Ga2BaGe2O8 in #14, Al replacing Ge
functional: ML-r²SCAN with HSE06 band edges
remark: further charges may be stable
(0/-) defect level above the top of the valence band: 2.02 eV

BaNi2CoO4 in Cmmm
functional: ML-r²SCAN+U+rVV10
bulk modulus B: 134 GPa

amorphous C69H31 at 2.417 g/cm³
functional: ML-r²SCAN+rVV10
remark: a learned potential made the glass
ΔE_form: 0.32 eV per atom

P42/mnm RuO2(100) on I-42d CuGaS2(110)
functional: ML-r²SCAN+rVV10 with HSE06 band edges
remark: this method failed a lab check
n-type Schottky barrier: 1.44 eV

non-crystalline (SiO2)0.822(La2O3)0.111(MgO)0.067
functional: ML-r²SCAN+rVV10
remark: a learned potential made the glass
Young's modulus: 69 GPa

O dissolved in Ti at 600 K
functional: ML-DFT-r2SCAN
segregation free energy at grain boundaries (ΔF_seg): -0.09 eV

Al4Au3Sr2Ge in #99
functional: ML-DFT-r2SCAN
bulk modulus B: 79 GPa

non-crystalline Ge42Sb19Te19Se20
functional: ML-r²SCAN+rVV10
remark: a learned potential made the glass
ΔE_form: 0.02 eV per atom

SnRh2Si2 in I4/mmm
functional: ML-DFT-r2SCAN
shear modulus μ: 56 GPa

Si3Se5 in #164
functional: ML-r²SCAN+rVV10
formation energy per atom: -0.31 eV per atom

Zn3N (11-21) surface in #182
functional: ML-RPBE
*CO adsorption energy ΔE from RPBE: -0.71 eV

CoPtTe4 in C2/m, (100) surface
functional: ML-DFT-r2SCAN
surface energy: 0.29 J/m²

BiLaS in #129, neutral S monovacancy, S-rich
functional: ML-r²SCAN+rVV10
formation energy: 4.43 eV

ordered In0.4Ga0.6Sb0.6As0.4 in #44
functional: ML-r²SCAN+rVV10
shear modulus μ: 32.6 GPa

ordered Mg0.5Cd0.5Sb2 in #22, Li replacing Mg
functional: an ML model of the study of a defect (r²SCAN, against HSE06's band edges)
remark: further charges may be stable
ΔH_f of the defect at E_F = E_VBM + E_g/2 in its most favorable growth limit: 0.47 eV

Pd(111) bonded to Ta2O5(111) (B-type pentoxide type)
functional: ML-r²SCAN+rVV10 with HSE06 band edges
n-type Schottky barrier: 1.67 eV

FeAlSi in P21/m, neutral Al vacancy, Al-rich
functional: ML-DFT-r2SCAN
formation energy: 1.67 eV

MnAg2Au9 in P4/mmm
functional: ML-DFT-r2SCAN
bulk modulus B: 140 GPa

Ga2AuPtLa in #129
functional: ML-DFT-r2SCAN
formation energy per atom: -0.93 eV per atom

Lu on amorphous Al2O3
functional: ML-DFT-r2SCAN
remark: a learned potential made the glass
rigid work of separation: 4.58 J/m²

Zn5Au4 in #12
functional: ML-DFT-r2SCAN
bulk modulus B: 122 GPa

aluminum tantalate in #13
functional: ML-r²SCAN+rVV10, without spin-orbit coupling, over all directions
average electron effective mass: 1.52 m_e

non-crystalline Sn16Sb16Te68
functional: ML-r²SCAN+rVV10
remark: a learned potential made the glass
density ρ: 5.97 g/cm³

HfBeN2 in #122
functional: ML-DFT-HSE06
electronic contribution to the dielectric constant: 5.76